Y2Zn4ThO4S5 (P-4m2)
functional: ML-r2SCAN meta-GGA
electron effective mass m*: 0.45 mₑ

InGaY2O6 (C2/c)
functional: ML-r2SCAN meta-GGA
bulk elastic modulus: 162 GPa

Ag3Sb on an AlGaN2 (0001) substrate
functional: ML-r2SCAN meta-GGA
interfacial energy: 1.36 J m-2

non-crystalline Zn0.74Al0.19Sn0.07O1.16
functional: ML-r²SCAN+rVV10
remark: a learned potential made the glass
Young's modulus E: 102 GPa

AcAuSb2(101) surface (I4/mmm)
functional: ML-DFT (PBEsol)
work function Φ: 4.28 eV

Rb2KAlAs2 (Ibam)
functional: ML-r²SCAN+rVV10
electron effective mass m*: 0.191 mₑ

InAs/AlxGa1−xAs (x = 0.125) heterojunction, pseudomorphic on InP(110)
functional: ML-HSE06+SOC
remark: this method failed a lab check
conduction band step from InAs to Al0.125Ga0.875As: 0.21 eV

largely disordered Al3Ru on a-Al2O3
functional: ML-r2SCAN meta-GGA
remark: a learned potential made the glass
W_sep (unrelaxed): 2.16 J m-2

C24H24As6O8S2Zn (P-1)
functional: ML-r²SCAN+rVV10
electron effective mass m*: 5.5 mₑ

Pd (001) on top of baddeleyite-type HfO2 (−111)
functional: ML-r²SCAN+rVV10 with HSE06 band edges
Φ_Bn: 2.56 eV

YZnAsO (P4/nmm), Li dopant on a Zn site
functional: ML-HSE06 hybrid DFT
remark: further charges may be stable
transition level ε(0/-) measured from the VBM: 0.00 eV

amorphous Si50Ca32B18 oxynitride with 17% N
functional: ML-r2SCAN meta-GGA
remark: a learned potential made the glass
static dielectric constant: 7.7

Cd2SnSiP4 (I-4)
functional: ML-r2SCAN meta-GGA
static dielectric constant κ: 12.6

Mn2Si (Pnma)
functional: ML-r²SCAN, quasi-harmonic to first order
r²SCAN orientation-averaged coefficient of linear thermal expansion at 300 K: 13.6 ppm/°C

SrMgIn6 (P4/mmm)
functional: ML-r2SCAN meta-GGA
formation enthalpy: -0.26 eV per atom

Al0.3125Ga0.6875P0.8125Sb0.1875/ZnxCd1−xS (x = 0.3125) heterojunction, pseudomorphic on ZnTe(001)
functional: ML-HSE06+SOC
remark: this method failed a lab check
valence band step from Zn0.3125Cd0.6875S to Al0.3125Ga0.6875P0.8125Sb0.1875: 1.26 eV

CaAs2O6 (P-31m), C dopant on an As site
functional: ML-r²SCAN with HSE06 band edges
remark: further charges may be stable
transition level ε(0/-) measured from the VBM: 2.37 eV

CsGa2 (P63mc)
functional: ML-r2SCAN meta-GGA
predicted band gap: 0.00 eV

Y3AlSb4 (P-43m)
functional: ML-r²SCAN+rVV10
mean linear CTE at 300 K: 7.4 ppm/°C

GaAs1−xSbx (x = 0.375)/GaP heterojunction, pseudomorphic on Hg0.125Mg0.875Se(001)
functional: ML-HSE06+SOC
remark: this method failed a lab check
conduction band step from GaAs0.625Sb0.375 to GaP: 0.00 eV

Si3Cl10 (P1)
functional: ML-r2SCAN meta-GGA
electronic contribution to the dielectric constant from r2SCAN: 2.54

ZrGa on In2AsP(110)
functional: ML-r2SCAN meta-GGA
interfacial energy: -0.17 J m-2

Cr5Ga3 (C2/m), neutral missing Ga atom, in the gallium-rich limit
functional: ML-r2SCAN meta-GGA
formation energy: 1.57 eV

In0.1875Ga0.8125As/Al0.3125Ga0.6875P on In0.6875Al0.3125P(001)
functional: ML-HSE06+SOC
remark: this method failed a lab check
valence band step from Al0.3125Ga0.6875P to In0.1875Ga0.8125As: 0.37 eV